Compound; Symmetry; Theory; Result
ScAlPt; Cmcm; ML-DFT (r2SCAN); interband ε2 (1 eV) 28
LaFe4Si2; I4/mmm; ML-DFT (r2SCAN); sunlight absorbed by an opaque piece 44 %
Rb2NaMn3F12; P-1; ML-r²SCAN+U; elastic constant (C13) 22 GPa
Si/Si0.40625Ge0.59375 on Si0.5Ge0.5(001); -; ML-HSE06+SOC; estimated second layer's gap 0.9 eV
cubic CoAl2O4(100) on top of trigonal ZrSe2(0001); -; ML-r²SCAN+rVV10 with HSE06 band edges; conduction offset (film less substrate) 2.4 eV
IrRhSi4; I41/amd; ML-DFT (r2SCAN); states at Fermi level with spin-orbit coupling 0.30 per eV per atom
WTi2Co; Cmmm; ML-DFT (r2SCAN); states at the Fermi level 0.7 per eV per atom
ordered Na1.5K0.5S; P-4m2; ML-DFT (r2SCAN); r2SCAN gap without the coupling 3.0 eV